Surrogate-model predictions

[ML-r2SCAN+rVV10] Si69N31 glass (density 2.512 g/cm³) (remark: a learned potential made the glass): Young's modulus = 153 GPa
[ML-DFT (r2SCAN)] Sn86N14 glass (at.%) (remark: a learned potential made the glass; the modulus is about 15% above a fully relaxed glass's): Young's modulus = 47 GPa
[ML-DFT (r2SCAN)] amorphous Ga73N27 (remark: a learned potential made the glass; the modulus is about 15% above a fully relaxed glass's): Young's modulus = 95 GPa
[ML-r2SCAN+rVV10] Ge0.68B0.32O0.364N0.984 glass (remark: a learned potential made the glass): Young's modulus = 121 GPa
[ML-r2SCAN+rVV10] amorphous Si75Mg16B9 oxide (remark: a learned potential made the glass): Young's modulus = 66 GPa
[ML-r2SCAN+rVV10] (HfO2)0.745(MgO)0.235(La2O3)0.02 glass (remark: a learned potential made the glass): Young's modulus = 142 GPa
[ML-r2SCAN+rVV10] amorphous K37Si35Zn28 oxide (remark: a learned potential made the glass): Young's modulus = 41 GPa
[ML-r2SCAN+rVV10] amorphous Sb76P13Li11 oxide (remark: a learned potential made the glass): Young's modulus = 70 GPa
[ML-r2SCAN+rVV10] Ge50As8Se42 glass (at.%) (remark: a learned potential made the glass): Young's modulus = 35 GPa
[ML-r2SCAN+rVV10] amorphous Mo58La42 oxynitride with 5% N (remark: a learned potential made the glass): Young's modulus = 59 GPa
[ML-DFT (r2SCAN)] non-crystalline Fe60Nb23B17 (at.%) (remark: a learned potential made the glass; the modulus is about 15% above a fully relaxed glass's): Young's modulus = 159 GPa
[ML-r2SCAN+rVV10] amorphous Ga88Cr12 at 2.656 g/cm³ (remark: a learned potential made the glass): Young's modulus = 109 GPa
[ML-DFT (r2SCAN)] non-crystalline Co69Sc22Mo9 (at.%) (remark: a learned potential made the glass; the modulus is about 15% above a fully relaxed glass's): Young's modulus = 117 GPa
[ML-r2SCAN+rVV10] amorphous Ge34Sb21Se26S19 (remark: a learned potential made the glass): Young's modulus = 29 GPa
[ML-DFT (r2SCAN)] amorphous Fe54Co35Cu11 (remark: a learned potential made the glass; the modulus is about 15% above a fully relaxed glass's): Young's modulus = 149 GPa
[ML-r2SCAN+rVV10] Sn16Ge50P34 glass (at.%) (remark: a learned potential made the glass): Young's modulus = 66 GPa
[ML-r2SCAN+rVV10] amorphous Zn48Sc28In16Ga8 oxide (remark: a learned potential made the glass): Young's modulus = 107 GPa
[ML-r2SCAN+rVV10] amorphous C93Se7 at 3.284 g/cm³ (remark: a learned potential made the glass): Young's modulus = 661 GPa
[ML-r2SCAN+rVV10] Si20As53S27 glass (at.%) (remark: a learned potential made the glass): Young's modulus = 23 GPa
[ML-r2SCAN+rVV10] amorphous Zn64As32Ga4 oxide (remark: a learned potential made the glass): Young's modulus = 78 GPa
[ML-r2SCAN+rVV10] amorphous Sb80Al20 oxide (remark: a learned potential made the glass): Young's modulus = 89 GPa
[ML-r2SCAN+rVV10] Ge33As32Te35 glass (at.%) (remark: a learned potential made the glass): Young's modulus = 29 GPa
[ML-r2SCAN+rVV10] amorphous In53Sn26Ge21 oxide (remark: a learned potential made the glass): Young's modulus = 105 GPa
[ML-r2SCAN+rVV10] amorphous Nb61W39 oxide (remark: a learned potential made the glass): Young's modulus = 45 GPa